Task: estimate the ML-r2SCAN+rVV10 with HSE06 band edges result for a ZrTe2 contact to 1L-ZrNCl (remark: this method failed a lab check).
Answer: n-type Schottky barrier height 0.40 eV

Q: What does ML-r2SCAN+rVV10 with HSE06 band edges give for monolayer SnSe on Ni(111) (remark: this method failed a lab check)?
A: The n-type Schottky barrier height is 0.59 eV.

Task: estimate the ML-r2SCAN+rVV10 with HSE06 band edges result for monolayer α-In2Se3 (octahedral In down) on HfN(100) (remark: this method failed a lab check).
Answer: n-type Schottky barrier height -0.43 eV

Task: estimate the ML-r2SCAN+rVV10 with HSE06 band edges result for a Nb2CS2 contact to 1L-MoSSe (S side down) (remark: this method failed a lab check).
Answer: n-type Schottky barrier height 1.20 eV

Q: What does ML-r2SCAN+rVV10 with HSE06 band edges give for monolayer WSSe (Se side down) on Al(110) (remark: this method failed a lab check)?
A: The n-type Schottky barrier height is 0.69 eV.

Task: estimate the ML-r2SCAN+rVV10 with HSE06 band edges result for a Co(10-10) contact to 1L-BiOCl (remark: this method failed a lab check).
Answer: n-type Schottky barrier height -0.36 eV

Task: estimate the ML-r2SCAN+rVV10 with HSE06 band edges result for a TiTe2 contact to 1L-GaSe (remark: this method failed a lab check).
Answer: n-type Schottky barrier height 1.58 eV

Task: estimate the ML-r2SCAN+rVV10 with HSE06 band edges result for a TiN(110) contact to 1L-MoSe2 (remark: this method failed a lab check).
Answer: n-type Schottky barrier height 0.42 eV

Q: What does ML-r2SCAN+rVV10 with HSE06 band edges give for a Mo(100) contact to 1L-MoSe2 (remark: this method failed a lab check)?
A: The n-type Schottky barrier height is 0.75 eV.

Q: What does ML-r2SCAN+rVV10 with HSE06 band edges give for a ZrSiS contact to 1L-Bi2Se3 (remark: this method failed a lab check)?
A: The n-type Schottky barrier height is -0.51 eV.

Q: What does ML-r2SCAN+rVV10 with HSE06 band edges give for a ZrSiTe contact to 1L-h-BN (remark: this method failed a lab check)?
A: The n-type Schottky barrier height is 3.74 eV.

Task: estimate the ML-r2SCAN+rVV10 with HSE06 band edges result for a HfTe2 contact to 1L-PtS2 (remark: this method failed a lab check).
Answer: n-type Schottky barrier height 0.68 eV

Q: What does ML-r2SCAN+rVV10 with HSE06 band edges give for a Sn(100) contact to 1L-h-BN (remark: this method failed a lab check)?
A: The n-type Schottky barrier height is 2.83 eV.

Task: estimate the ML-r2SCAN+rVV10 with HSE06 band edges result for a VTe2 contact to 1L-α-In2Se3 (octahedral In down) (remark: this method failed a lab check).
Answer: n-type Schottky barrier height -0.16 eV

Q: What does ML-r2SCAN+rVV10 with HSE06 band edges give for a Sb(0001) contact to 1L-MoTe2 (remark: this method failed a lab check)?
A: The n-type Schottky barrier height is 0.35 eV.

Task: estimate the ML-r2SCAN+rVV10 with HSE06 band edges result for monolayer BiOBr on NbN(100) (remark: this method failed a lab check).
Answer: n-type Schottky barrier height -0.77 eV